Neural-network predictions for known or invented materials (not first-principles results):

a-B0.75Ba0.19Y0.06O0.659N0.497; ML-DFT-r2SCAN (remark: a learned potential made the glass); static dielectric constant: 8.4
amorphous 71HfO2-14.2P2O5-12.3Ta2O5-2.6La2O3 (mol%); ML-DFT-r2SCAN (remark: a learned potential made the glass); static dielectric constant: 13.7